Estimated by a model fitted to DFT

With surrogate HSE06, we obtain for a pair made of an Ag dopant on a Hf site and a W dopant on a Zr site in ordered Hf0.5Zr0.5O2 (Pc, #7) (ordered alloy phase) (remark: shallow levels aren't counted) a transition level above valence band (-5/-6) of 5.43 eV.